Surrogate-model predictions

1. Cu (001)–β-gallia-structured Ga₂O₃ (010) interface: estimated r²SCAN+rVV10 (remark: this method failed a lab check: a work of adhesion's change between two substrates) separation work 1.77 J m⁻²
2. rhombohedral PtTe (0001) grown on cubic BaSnO₃ (100): estimated r²SCAN+rVV10 (remark: this method failed a lab check: work of separation) ideal work of separation (W_sep) 0.55 J m⁻²
3. cubic Rh (111) grown on rhombohedral KLaTe₂ (0001): estimated r²SCAN+rVV10 (remark: this method failed a lab check: work of separation) ideal work of separation (W_sep) 0.39 J m⁻²
4. orthorhombic FeAl₆ (001) grown on orthorhombic NiB (111): estimated r²SCAN+rVV10 ideal work of separation (W_sep) 2.69 J m⁻²
5. tetragonal PbF₄ (001) grown on cubic CsPbBr₃ (100): estimated r²SCAN+rVV10 ideal work of separation (W_sep) 0.7 J m⁻²
6. orthorhombic ZrSi₂ (010) grown on cubic BN (111)A: estimated r²SCAN+rVV10 (remark: this method failed a lab check: work of separation) ideal work of separation (W_sep) 3.35 J m⁻²
7. F-43m CuI(111)B on Fm-3m BaF2(111): estimated r²SCAN+rVV10 ideal work of separation (W_sep) 0.27 J m⁻²
8. cubic TaIr₃ (110) grown on tetragonal ZnSiAs₂ (110): estimated r²SCAN+rVV10 (remark: this method failed a lab check: work of separation) ideal work of separation (W_sep) 3.66 J m⁻²
9. monoclinic NbTe₂ (10-1) grown on monoclinic Pt₃Si (11-1): estimated r²SCAN+rVV10 ideal work of separation (W_sep) 1.22 J m⁻²
10. cubic LaNi₂ (100) grown on orthorhombic Ru₄Si₃ (001): estimated r²SCAN+rVV10 ideal work of separation (W_sep) 3.46 J m⁻²
11. trigonal Ni₂In₃ (10-10) grown on cubic TbHg (100): estimated r²SCAN+rVV10 ideal work of separation (W_sep) 2.92 J m⁻²
12. cubic Au (111) grown on cubic ZnAl₂O₄ (111): estimated r²SCAN+rVV10 (remark: this method failed a lab check: work of separation) ideal work of separation (W_sep) 1.73 J m⁻²
13. orthorhombic ZrPtGe (001) grown on monoclinic HfO₂ (10-1): estimated r²SCAN+rVV10 (remark: this method failed a lab check: work of separation) ideal work of separation (W_sep) 1.59 J m⁻²
14. orthorhombic GdScO₃ (100) grown on cubic AgI (110): estimated r²SCAN+rVV10 ideal work of separation (W_sep) 0.46 J m⁻²
15. W(110) on BeO(11−20) (wurtzite structure): estimated r²SCAN+rVV10 (remark: this method failed a lab check: a work of adhesion's change between two substrates) separation work 1.37 J m⁻²
16. Fm-3m Co2MnSi(211) on P42/mnm MoO2(100): estimated r²SCAN+rVV10 ideal work of separation (W_sep) 1.71 J m⁻²
17. cubic Mo₃Ge (100) grown on cubic RuGe (100): estimated r²SCAN+rVV10 (remark: this method failed a lab check: work of separation) ideal work of separation (W_sep) 4.63 J m⁻²
18. cubic Mo₃Ge (111) grown on orthorhombic CaSO₄ (100): estimated r²SCAN+rVV10 (remark: this method failed a lab check: work of separation) ideal work of separation (W_sep) 0.81 J m⁻²
19. cubic CuAu₃ (100) grown on cubic PbTiO₃ (100): estimated r²SCAN+rVV10 (remark: this method failed a lab check: work of separation) ideal work of separation (W_sep) 1.3 J m⁻²
20. P63/mmc AuSn(10-11) on P4/nmm ThOTe(001): estimated r²SCAN+rVV10 (remark: this method failed a lab check: work of separation) ideal work of separation (W_sep) 0.65 J m⁻²
21. P213 PdGa(110) on P6/mmm NbAu2(10-11): estimated r²SCAN+rVV10 ideal work of separation (W_sep) 2.87 J m⁻²
22. P-3m1 Ta2C(01-11) on R-3 CaMgC2O6(21-34): estimated r²SCAN+rVV10 (remark: this method failed a lab check: work of separation) ideal work of separation (W_sep) 1.09 J m⁻²
23. R-3m PdCoO2(0001) on F-43m TiCoSb(100): estimated r²SCAN+rVV10 (remark: this method failed a lab check: work of separation) ideal work of separation (W_sep) 3.76 J m⁻²
24. Cmcm ScSi(001) on Pnma BaCu2S2(100): estimated r²SCAN+rVV10 (remark: this method failed a lab check: work of separation) ideal work of separation (W_sep) 2.71 J m⁻²